Machine-learning estimates, not calculations

## bulk 2H-MoS2, nearest-neighbor pair of a Ta_Mo substitution and As at a Mo site
ML-estimated HSE06 results
remark: shallow levels aren't counted
position of the 0/-1 level above the VBM: 0.39 eV

## monoclinic HfO2, complex of the C-on-Hf substitution and Nb substituting for Hf at nearest-neighbour separation
ML-estimated HSE06 results
binding energy (positive if they attract) (C_Hf(0) + Nb_Hf(+1) → C_Hf–Nb_Hf(+1)): 0.59 eV

## zinc-blende InP [F-43m], Mg_In-W_In complex
ML-HSE06 results
binding energy of the neutral pair: 1.58 eV

## 3C-SiC, Bi_C-Ge_Si complex
ML-predicted HSE06 results
remark: shallow levels aren't counted
thermodynamic +1/0 level above the valence band: 2.13 eV

## α-quartz SiO2, nearest-neighbour configuration of Ge substituting for Si and I on the O sublattice
ML-predicted HSE06 results
remark: shallow levels aren't counted
transition level for +2/+1 relative to the VBM: 0.4 eV

## β-Ga2O3, Fe_Ga-P_O complex
ML-HSE06 results
remark: shallow levels aren't counted
CBM-referenced depth of ε(+4/+3): 2.59 eV

## wurtzite ZnO, Zn vacancy as a nearest neighbour of one Li atom in an interstitial position
estimated HSE06 results
Fermi-level-dependent binding energy at the valence band's top: 0.83 eV

## zinc-blende CdTe, Br_Te-V_Te pair with charge +1
ML-estimated r2SCAN results
migration energy: 1.58 eV

## wurtzite AlN, complex of Sn at a site normally held by Al and a single Be interstitial at nearest-neighbour separation
surrogate HSE06 results
defect-pair binding energy for Sn_Al(-1) + Be_i(0) → Sn_Al–Be_i(-1): 0.98 eV

## silicon, B_Si substitution next to substitutional Be on the Si sublattice
ML-predicted HSE06 results
neutral-state association energy: -0.11 eV

## BN [F-43m], Be occupying one B site next to the La-on-B substitution
ML-estimated HSE06 results
neutral complex dissociation energy: 1.81 eV

## rutile GeO2 [P42/mnm], first-neighbour pair formed by a single In atom replacing Ge and the P-on-O substitution
surrogate HSE06 results
remark: shallow levels aren't counted
CBM-referenced depth of ε(-1/-2): 1.02 eV